Ag2ZnSiTe3Se (P1), temperature: 300 by ML-DFT-r2SCAN → mean lattice thermal conductivity with one isotope of each element at 300 K by the Boltzmann equation in r2SCAN 0.8 W/(m K)
Ge–As–P–Se glass (9 at.% Ge, 18 at.% As, 37 at.% P and 36 at.% Se) by ML-r2SCAN+D3 (remark: a learned potential made the glass) → estimated gap without tail states 1.7 eV
CuZn2(AsO4)2 (P-1) by ML-DFT-r2SCAN (remark: without LO-TO splitting) → highest zone-center phonon frequency 873 cm⁻¹
interface of BaSnO3 with KTaO3 on PbZr0.75Sn0.25O3(001) by an ML model of a dielectric-dependent hybrid with spin–orbit coupling (remark: this method failed a lab check) → hole barrier from the first layer into the second -0.4 eV
rubidium potassium osmium oxide Rb2K3OsO6 (C2/m) by ML-DFT-r2SCAN → formation energy -1.5 eV per atom
Nb3CuF6 (P4/mmm) by ML-DFT-r2SCAN → bulk modulus 62 GPa
SrAlF5 (C2/c), (100) surface by ML-DFT-r2SCAN → surface energy 0.5 J/m²
Zr2NF2 (P-3m1), (10-12) facet by an ML model of the study of adsorption in HSE06 (starting from r2SCAN's structures) → adsorption energy of CO by HSE06 -1.3 eV
magnesium cadmium bromide MgCd3Br8 (R-3m) by ML-r2SCAN+rVV10 → hole mass 2.0 m_e
calomel (dimercury dichloride) by ML-r2SCAN+rVV10 → hole mass 1.0 m_e
Li2Al2Si3SnF24 (P-31c) by ML-DFT-r2SCAN → electronic permittivity by r2SCAN 1.9
double-layer YCBr by ML-r2SCAN+rVV10 (remark: this method failed a lab check) → work of separation 0.23 J/m²